Surrogate-model predictions for real and hypothetical materials

When K2Mo3V4O20 (C2/c) is calculated with ML-HSE, the estimated electronic band gap is 3.59 eV.
When Zn3LaAl5Se12 (C2/c) is calculated with ML-HSE, the estimated electronic band gap is 2.91 eV.
We ran ML-HSE on NaLaPtH6 (Cm) and found that its estimated electronic band gap is 2.17 eV.
We ran ML-HSE on La3SbSe2 (P-3m1) and found that its estimated electronic band gap is 0.00 eV.
We ran ML-HSE on Cs3CeBi3S8 (R-3m) and found that its estimated electronic band gap is 2.10 eV.
We ran ML-HSE on BaBO2 (P-1) and found that its estimated electronic band gap is 2.44 eV.
When Sr(PF6)F (P-1) is calculated with ML-HSE, the estimated electronic band gap is 9.18 eV.
We ran ML-HSE on lanthanum arsenate (LaAsO4) (I4_1/amd) and found that its estimated electronic band gap is 6.14 eV.